Within ML-DFT (r2SCAN), Th8Au2C3N3 (space group P-3m1) is found to have a percentage of solar radiation absorbed by an opaque slab of 43.9 %. Within ML-DFT (r2SCAN), CuGe3HfLa (space group Fmmm) is found to have a percentage of solar radiation absorbed by an opaque slab of 44.9 %. Within ML-DFT (r2SCAN), CuMoRu3Sc5 (space group P4/nmm) is found to have a percentage of solar radiation absorbed by an opaque slab of 41.2 %. SmTl2 (space group P21/m) was studied in ML-DFT (r2SCAN), where its percentage of solar radiation absorbed by an opaque slab equals 37.8 %.